Estimates, from a fitted model

# ML-estimated stiffness coefficient C12 [GPa]; ML-estimated average atomic volume [Å³]; ML-estimated volume modulus [gigapascals]
Mo₀.₁Re₀.₉ 260, 14.77, 354
Hf₃Si 90, 19.61, 135
CoFeV 150, 11.86, 188
Mo₂Ru₃W₁₅ 190, 15.45, 327
CaF₃Li 40, 11.06, 75
Si0.12B1.88W 180, 9.13, 329
N₂Ta 160, 9.78, 355
CoS6N2 18, 20.3, 20.2
Br₃Ca₃P (Pm3̄m, #221) 12, 29.0, 34.7
BiCl₆Cs₂Li 12, 30.3, 19.9
Ge₁₃V 43, 19.86, 78
As₄O₁₆Y₃Yb 40, 13.05, 137
Pm-3m KCaF3 22, 16.84, 50
Mo0.83Pd0.17 190, 15.41, 262
Ru₃Sn₁₁Y₅ 59, 23.1, 86
CuF₆Pd 18, 11.93, 36.5